formula & symmetry & case & method & remark & result \\
\hline
Ca3MgSn2 & Ibam & - & ML-r2SCAN meta-GGA & - & static ε$_{r}$ 23 \\
YPaO$_{3}$ & Pnma, #62 & (121) face & ML-r2SCAN meta-GGA & - & r²SCAN adsorption energy of H -1.0 eV \\
Mg$_{3}$Zn$_{8}$Al & R3m, #160 & - & ML-r2SCAN meta-GGA & - & compression modulus 74 GPa \\
Fm-3m Cu(100) on F-43m DyNiSb(110) & - & - & ML-r2SCAN+rVV10 with HSE06 band edges & this method failed a lab check; 4f levels left out & E$_{c}$ − E$_{F}$ at the interface 0.2 eV \\
LiAlGeO$_{4}$ & P4$_{1}$22, #91 & - & ML-r2SCAN meta-GGA & - & hole effective mass m$_{p}$* 3 m_e \\
hexagonal carbon(0001) on a cubic lithium antimonide (111) substrate & - & - & ML-r2SCAN+rVV10 with HSE06 band edges & this method failed a lab check & E$_{c}$ − E$_{F}$ at the interface 1.3 eV \\
TiY/silica interface & - & - & ML-r2SCAN meta-GGA & a learned potential made the glass & unrelaxed work of separation 3.2 J/m2 \\
Rb$_{2}$VOF$_{5}$ & Imm2, #44 & - & ML-HSE06 hybrid DFT & - & predicted bandgap 5.1 eV \\
Sb$_{3}$Pt/alumina interface & - & - & ML-r2SCAN meta-GGA & a learned potential made the glass; this method failed a lab check & effective gate work function φ$_{m}$,eff 4.7 eV \\
cubic beryllium selenide (110)/cubic cadmium sulfide (111)B, fit 2 & - & - & ML-r2SCAN+rVV10 & this method failed a lab check & work of separation W$_{sep}$ 0.5 J/m2 \\
Mg$_{2}$CaSO$_{6}$ & Fm$\bar{3}$m, #225 & - & ML-r2SCAN meta-GGA & - & static ε$_{r}$ 16 \\
antimony (Sb) & R$\bar{3}$m, #166 & dilute Pd dopant & ML-r2SCAN+rVV10 & - & heat of solution ΔH$_{sol}$ from the pure element 0.1 eV \\